ML-r²SCAN+rVV10 gives cubic CoAl (110) on top of fcc Cu (111), coincidence cell 2 a V_CPD of 0.1 eV.
ML-r²SCAN+rVV10 gives monoclinic CuAl (101̄) on top of hexagonal TiSe (101̄0) a V_CPD of 0.5 eV.
ML-r²SCAN+rVV10 predicts that η′-Cu₆Sn₅ (100) on top of α-W (110) has a V_CPD of -0.4 eV.
ML-r²SCAN+rVV10 predicts that tetragonal TiAlN₂ (001) [rock salt (100)] on top of tetragonal TaMoN (001) has a V_CPD of -1.0 eV.
ML-r²SCAN+rVV10 predicts that Im-3m W(100) on Fm-3m Pd(111) has a V_CPD of -1.0 eV.
ML-r²SCAN+rVV10 gives bcc Na (110) on top of body-centered tetragonal In (101) a V_CPD of -1.0 eV.
ML-r²SCAN+rVV10 gives body-centered tetragonal In (101) on top of cubic Ca (110) a V_CPD of 1.0 eV.
ML-r²SCAN+rVV10 predicts that Pm-3m FeRh(100) on Fm-3m ZrC(100) has a V_CPD of 0.1 eV.
ML-r²SCAN+rVV10 gives Im-3m Li(100) on I-4 Ni3P(110) a V_CPD of -1.8 eV.
ML-r²SCAN+rVV10 gives P63/mmc NiAs(10-10) on Fm-3m LaSb(100) a V_CPD of 1.2 eV.
ML-r²SCAN+rVV10 predicts that pyrite-type PdAs₂ (100) on top of monoclinic Ir₄Si₅ (001) has a V_CPD of 0.6 eV.
ML-r²SCAN+rVV10 predicts that orthorhombic AuSn₄ (010) on top of tetragonal SrNb₄O₆ (001) has a V_CPD of 1.6 eV.
ML-r²SCAN+rVV10 gives P63/m Nb3Se4(10-10) on P63/mmc Re(10-10), fit 4 a V_CPD of -1.1 eV.
ML-r²SCAN+rVV10 predicts that orthorhombic NbB (010) on top of hexagonal Ru (101̄0) has a V_CPD of -0.8 eV.
ML-r²SCAN+rVV10 predicts that tetragonal Cr₅B₃ (101) on top of NaCl-type HoS (100) has a V_CPD of 2.5 eV.
ML-r²SCAN+rVV10 predicts that tetragonal Sn (110) on top of tetragonal Zr₉S₂ (101), coincidence cell 2 has a V_CPD of 1.0 eV.
ML-r²SCAN+rVV10 gives P4/mbm V3B2(201) on Pnnm PtGe2(010) a V_CPD of -0.1 eV.
ML-r²SCAN+rVV10 predicts that Fm-3m Co2FeAl(110) on P63/mmc Nb2AlC(0001) has a V_CPD of 0.1 eV.
ML-r²SCAN+rVV10 predicts that fluorite-type NiSi₂ (111) on top of hexagonal C (0001) has a V_CPD of 0.3 eV.
ML-r²SCAN+rVV10 gives tetragonal W₅Si₃ (101) on top of tetragonal W₂B (101), coincidence cell 2 a V_CPD of 0.3 eV.
ML-r²SCAN+rVV10 gives tetragonal Sn (110) on top of hexagonal WN (0001) a V_CPD of -0.7 eV.
ML-r²SCAN+rVV10 predicts that tetragonal W₅Si₃ (110) on top of CsCl-type TbZn (110) has a V_CPD of 1.1 eV.
ML-r²SCAN+rVV10 predicts that Pnma SrRuO3(010) on Fm-3m Ni(111) has a V_CPD of -0.3 eV.
ML-r²SCAN+rVV10 predicts that Pm-3m FeCo(110) on Im-3m Mo(110), fit 2 has a V_CPD of 0.3 eV.